Estimated by a model fitted to DFT

Sb(0001) on MoSi2(101) (molybdenum disilicide structure) was studied in estimated r2SCAN+rVV10 (remark: this method has passed no lab check, and failed one on pairs that react), where its work of separation equals 1.2 J/m².
kesterite-type Cu2ZnGeTe4(100)/tetragonal SnF4(001) was studied in estimated r2SCAN+rVV10, where its work of separation equals 0.29 J/m².
Within estimated r2SCAN+rVV10, hexagonal InGaO3(0001)/monoclinic ScAl3N4(010) [wurtzite (11-20)] is found to have a work of separation of 2.95 J/m².
Within estimated r2SCAN+rVV10, hexagonal WN(10-10)/hexagonal Mg(10-11) is found to have a work of separation of 1.76 J/m².
Within estimated r2SCAN+rVV10, orthorhombic CuSe2(101)/bcc Cs(100) is found to have a work of separation of 1.42 J/m².
tetragonal Pd4Se(001)/bcc Cs(110) was studied in estimated r2SCAN+rVV10, where its work of separation equals 1.42 J/m².
CdI2-type PdTe2(0001)/trigonal Co2AlSi2(0001) was studied in estimated r2SCAN+rVV10, where its work of separation equals 1.31 J/m².
Pm-3m Cu3Au(111) on P63/mmc ZrNi3(0001) was studied in estimated r2SCAN+rVV10, where its work of separation equals 3.87 J/m².